Surrogate-model predictions

crystal & functional & work of separation [J/m²] \\
\hline
I4/mmm Hf3Te2(001) on P63/mmc MnAs(10-11) & surrogate r2SCAN+rVV10 & 0.57 \\
film of cubic ScAl$_3$(110) on WC-type MoP(10$\bar{1}$1) & surrogate r2SCAN+rVV10 & 3.35 \\